# Estimates from a network trained on simulations for possibly hypothetical materials (not calculations)

When the interface between ScNi<sub>2</sub> and β-Ga<sub>2</sub>O<sub>3</sub>(001) is calculated with ML-r2SCAN with HSE06 band edges (remark: this method failed a lab check), the n-type SBH is -0.03 eV.

We ran ML-r2SCAN+rVV10 on amorphous Si67Ge33 oxide (remark: a learned potential made the glass) and found that its Young's modulus is 60 GPa.

We ran ML-r²SCAN on amorphous Sr61As33La6 oxynitride with 15% N (remark: a learned potential made the glass) and found that its predicted energy gap including band tails is 2.80 eV.

We ran ML-r²SCAN on O in Al at 400 K and found that its free energy of grain boundary segregation is -0.37 eV.

When Ti4Cd3Te3O18 (space group C2/m) is calculated with ML-r²SCAN, the electron band mass is 1.99 m₀.

When the (110) surface of AuTaO4 (space group C2/c) (from the bulk band edges) is calculated with ML-HSE, the valence band maximum below the vacuum level is 7.93 eV.

When the calcium magnesium titanium oxide CaMg<sub>2</sub>Ti<sub>2</sub>O<sub>7</sub> (space group Imm2) is calculated with ML-r²SCAN, the average linear thermal expansivity at T = 300 K is 9.7 ppm/K.

When the lanthanum rhodium germanide La<sub>4</sub>RhGe<sub>3</sub> (space group Pmm2) is calculated with ML-PBEsol + SOC, the bulk resistivity at room temperature is 148 uOhm cm.

We ran ML-vdW-DF3-opt2 on the titanium hafnium selenide TiHf<sub>2</sub>Se<sub>6</sub> (space group C2/m) and found that its heat of formation is -1.31 eV atom⁻¹.

When Br<sub>5</sub>CoF<sub>8</sub> (space group P-1) is calculated with ML-r2SCAN+U, the electron band mass is 3.5 m₀.

We ran ML-r2SCAN+rVV10 on Ca<sub>3</sub>Se<sub>2</sub>I<sub>2</sub> (space group I2<sub>1</sub>3) and found that its heat of formation is -2.02 eV atom⁻¹.

We ran ML-r²SCAN on the Zr-Mn-In compound Zr<sub>2</sub>MnIn (space group I-4) and found that its heat of formation is -0.18 eV atom⁻¹.

When F on O's site in Sc15In32GaO72 (space group P3) is calculated with ML-r2SCAN with HSE06 band edges (remark: further charges may be stable), the E(0/1-) - E<sub>VBM</sub> is 3.93 eV.

We ran ML-r2SCAN+rVV10 with HSE06 band edges on the Ir(110)–monolayer GaS interface (remark: this method failed a lab check) and found that its n-type SBH is 0.93 eV.

We ran an ML model of a dielectric-dependent hybrid + SOC on KTa0.5Sb0.5O3/KTa0.75Nb0.25O3 on Ba0.5Pb0.5HfO3(001) (remark: this method failed a lab check) and found that its valence band discontinuity ΔE<sub>v</sub> (positive if higher in the first layer) is -0.34 eV.

When the Y-Ru-Zn compound YRuZn (space group R3m) is calculated with ML-r²SCAN, the plasma energy ħω_p is 3.38 eV.

We ran ML-r²SCAN on the interface between Ti<sub>3</sub>Au and ZnO(0001) and found that its specific interfacial energy is -4.20 J m⁻².

When ZnTiO<sub>3</sub>(10-14) [R-3] covered by TaIr<sub>3</sub>(110) [Pm-3m] is calculated with ML-r2SCAN+rVV10 (remark: this method failed a lab check), the work of interfacial separation is 2.28 J m⁻².

When O substituting for P in barium phosphide BaP<sub>10</sub> (space group Cmc2<sub>1</sub>) is calculated with ML-DD-RSH-CAM (remark: further charges may be stable), the E(0/1-) - E<sub>VBM</sub> is 1.19 eV.

We ran ML-r2SCAN+rVV10 with HSE06 band edges on the TaB<sub>2</sub>(10-11) [P6/mmm]/PbZrO<sub>3</sub>(100) [Pbam] contact (remark: this method failed a lab check) and found that its n-type SBH is 1.82 eV.

When the (20-1) surface plane of Ba-Ir-Sn compound Ba<sub>3</sub>IrSn<sub>3</sub> (space group C2/m) is calculated with ML-RPBE, the hydrogen adsorption energy calculated with the RPBE functional is -0.38 eV.

We ran ML-r2SCAN+rVV10 on Mo(110) [Im-3m] covered by ZrAl<sub>3</sub>(001) [I4/mmm] (remark: this method failed a lab check) and found that its work of interfacial separation is 4.29 J m⁻².

When Ho4Ge3Si (space group Pmm2) is calculated with ML-r²SCAN, the heat of formation is -0.95 eV atom⁻¹.

When Ba5ZnCoAg2Os3 (space group I4/mcm) is calculated with ML-r²SCAN, the heat of formation is 0.04 eV atom⁻¹.

When ordered Rb<sub>0.25</sub>Na<sub>2.75</sub>FeF<sub>6</sub> (space group R3) is calculated with ML-r²SCAN, the ε(0) is 7.1.

We ran ML-r2SCAN+rVV10 on a-Al<sub>0.67</sub>Sr<sub>0.33</sub>O<sub>1.34</sub> (remark: a learned potential made the glass) and found that its Young's modulus is 89 GPa.

When Ni5Ga3 on Ge(001) is calculated with ML-r²SCAN, the specific interfacial energy is 0.87 J m⁻².

When the β-Al<sub>1.25</sub>In<sub>0.5</sub>Ga<sub>0.25</sub>O<sub>3</sub>/β-In<sub>2</sub>O<sub>3</sub> interface, strained to β-AlGaO<sub>3</sub> (001) is calculated with an ML model of a dielectric-dependent hybrid + SOC (remark: this method failed a lab check), the valence band discontinuity ΔE<sub>v</sub> (positive if higher in the first layer) is -0.51 eV.

When the (10-10) surface plane of Ca<sub>5</sub>Zn<sub>15</sub>As<sub>12</sub>H<sub>4</sub> (space group P6<sub>3</sub>/mcm) (from the bulk band edges) is calculated with ML-r2SCAN+rVV10, the valence band maximum below the vacuum level is 4.15 eV.

When a-Sn<sub>0.61</sub>Ti<sub>0.33</sub>W<sub>0.06</sub>O<sub>2.06</sub> is calculated with ML-r2SCAN+rVV10 (remark: a learned potential made the glass), the formation energy per atom is -2.28 eV atom⁻¹.

When Ca2TeAt2 (space group P-3m1) is calculated with ML-r2SCAN+rVV10, the predicted energy gap is 2.76 eV.

We ran ML-HSE on Sr on Se's site in Tl2HfSe3 (space group P21/m) (remark: further charges may be stable) and found that its E(1+/0) - E<sub>VBM</sub> is 0.86 eV.